ML-r²SCAN+rVV10 with HSE06 band edges gives monoclinic HfZrO₄(001) [ferroelectric hafnia (100)] covered by tetragonal SmSF(001) (remark: 4f levels left out) a band offset VBM(film) − VBM(substrate) of 1.69 eV.